Cd1 Cl5 Rb1 Tl2 (space group Immm, no. 71)
functional: ML-r²SCAN+rVV10 shifted to the HSE06 gap
α at 589 nm (direct transitions only): 0.0 per μm

CH7P5O3 (space group P-1, no. 2)
functional: ML-r²SCAN+rVV10 shifted to the HSE06 gap
α at 589 nm (direct transitions only): 0.0 per μm

CeCr2B2PO11 (space group Pna21)
functional: ML-r²SCAN+U shifted to the HSE06 gap
α at 589 nm (direct transitions only): 0.0 per μm

C2 Mn1 O6 Sr1 (space group R32, no. 155)
functional: ML-r²SCAN+U shifted to the HSE06 gap
α at 589 nm (direct transitions only): 0.0 per μm

Gd1 K3 O7 Si2 (space group P63/mmc, no. 194)
functional: ML-r²SCAN shifted to the HSE06 gap
α at 589 nm (direct transitions only): 0.0 per μm

H27C34S4N4 (space group P1)
functional: ML-r²SCAN+rVV10 shifted to the HSE06 gap
α at 589 nm (direct transitions only): 4.9 per μm

CsRbNiF4 (space group I4/mmm)
functional: ML-r²SCAN+U shifted to the HSE06 gap
α at 589 nm (direct transitions only): 0.0 per μm

Hf1 Li2 Ni1 O4 (space group P2/m, no. 10)
functional: ML-r²SCAN+U shifted to the HSE06 gap
α at 589 nm (direct transitions only): 0.0 per μm

Ge3 Se4 Zn1 (space group Pm, no. 6)
functional: ML-r²SCAN+rVV10 shifted to the HSE06 gap
α at 589 nm (direct transitions only): 14.9 per μm

Bi1 O10 Sc1 Si2 Y2 (space group P1, no. 1)
functional: ML-r²SCAN shifted to the HSE06 gap
α at 589 nm (direct transitions only): 0.0 per μm

H4 S3 Sr1 (space group Pmc21, no. 26)
functional: ML-r²SCAN+rVV10 shifted to the HSE06 gap
α at 589 nm (direct transitions only): 0.0 per μm

Nd4 O9 Sr3 (space group Cc, no. 9)
functional: ML-r²SCAN shifted to the HSE06 gap
α at 589 nm (direct transitions only): 0.0 per μm